Surrogate-model predictions.

Compound & Space group & Functional & (k_t²)_max [%] \\
\hline
Sr6Zn5O15 & R32 & ML-r2SCAN+U and HSE06 & 0.35 \\
MoV3O8 & Cm & ML-r2SCAN+U and HSE06 & 1.63 \\
Mg2ZnTe3 & Cc & ML-r2SCAN+rVV10 and r2SCAN & 0.19 \\
CaZrV2O8 & I-4m2 & ML-r²SCAN & 0.00 \\
Li5SiP3 & Cc & ML-r²SCAN & 1.07 \\
RaMn2Nb2AlSe2O8 & P3_121 & ML-r2SCAN+U and HSE06 & 0.64 \\
SrW2TeO9 & P2_1 & ML-r²SCAN & 4.09 \\
Cd3Cu2Si20SeS43 & Pna2_1 & ML-r2SCAN+rVV10 and r2SCAN & 0.37 \\
Ca3BiC6N & Pna2_1 & ML-r²SCAN & 1.73 \\
ZnCrTi(PO4)3 & R3c & ML-r2SCAN+U and HSE06 & 0.13 \\
C15H17NO & P31m & ML-r²SCAN & 0.90 \\
Ba3Ta6C4O26 & P1 & ML-r²SCAN & 0.75 \\
BaAg2SnTeS3 & P1 & ML-r2SCAN+rVV10 and r2SCAN & 5.34 \\
CsZnAs & Cm & ML-r2SCAN+rVV10 and r2SCAN & 0.34 \\
SiAs2Se6 & R3 & ML-r2SCAN+rVV10 and r2SCAN & 0.26 \\
Ca5VP4 & P3m1 & ML-r2SCAN+rVV10 and r2SCAN & 1.87 \\
YWBO6 & P2_1 & ML-r²SCAN & 4.48 \\
CdGa4As4Te & R3m & ML-r²SCAN & 0.18 \\
Sr3Mo2O7 & Cc & ML-r2SCAN+U and HSE06 & 0.67 \\
Ca2SiB2O7 & P-42_1m & ML-r²SCAN & 0.13 \\
CaMg3Al6PO12 & P21 & ML-r²SCAN & 1.15 \\
BaTiGe3O9 & P-6c2 & ML-r²SCAN & 0.01 \\
MgTl2O4 & P4_122 & ML-r²SCAN & 0.03 \\
MnZn3Ga8Te4S12 & P1 & ML-r2SCAN+rVV10 and r2SCAN & 0.19 \\
Zn3Cu3Te4S2 & P2_12_12_1 & ML-r2SCAN+rVV10 and r2SCAN & 0.13 \\
Au2GaAlSe2S2 & C2 & ML-r²SCAN & 1.00 \\
InGa3Se4 & P6_3mc & ML-r2SCAN+rVV10 and r2SCAN & 0.03 \\
Ac3GdB4PtO14 & P-42_1m & ML-r2SCAN+U and HSE06 & 0.26 \\
SrAgAsS3 & Pmn21 & ML-r²SCAN & 1.65 \\
Ca3W2O7 & Cc & ML-r2SCAN+U and HSE06 & 0.71 \\
CaAs & P-62m & ML-r2SCAN+rVV10 and r2SCAN & 0.03 \\
Ag2CdSiSe3Te & Cm & ML-r2SCAN+rVV10 and r2SCAN & 0.89 \\